Machine-learning estimates, not calculations

Calculations on the cubic ErSb(100)/cubic Ni<sub>3</sub>Si(111) interface with estimated r²SCAN+rVV10 yield a work of separation (WoS) of 2.3 J m-2. With estimated r²SCAN+rVV10, we obtain for the tetragonal TaNi<sub>2</sub>(112)/trigonal Sb<sub>2</sub>Te(0001) interface a work of separation (WoS) of 2.5 J m-2. With estimated r²SCAN+rVV10, we obtain for Fd-3m TiW(111) [bcc (111)] on Fm-3m HoS(100) a work of separation (WoS) of 2.3 J m-2. With estimated r²SCAN+rVV10, we obtain for the hexagonal FeSn(10-10)/trigonal Se(10-10) interface (remark: this method failed a lab check: work of separation) a work of separation (WoS) of 1.8 J m-2. Calculations on I4/mcm W5Si3(110) on Pbcn AlTaO4(010) with estimated r²SCAN+rVV10 (remark: this method failed a lab check: work of separation) yield a work of separation (WoS) of 1.9 J m-2. With estimated r²SCAN+rVV10, we obtain for an Ag(001)/MoN(10−11) (δ-MoN type) stack (remark: this method has passed no lab check, and failed one on pairs that react) an interfacial cleavage energy of 2.1 J m-2. With estimated r²SCAN+rVV10, we obtain for the cubic Pt(100)/orthorhombic SrNbO<sub>3</sub>(010) interface a work of separation (WoS) of 3.2 J m-2. Calculations on the hexagonal TiB<sub>2</sub>(10-11)/orthorhombic GaO<sub>2</sub>H(100) interface with estimated r²SCAN+rVV10 (remark: this method failed a lab check: work of separation) yield a work of separation (WoS) of 1.1 J m-2.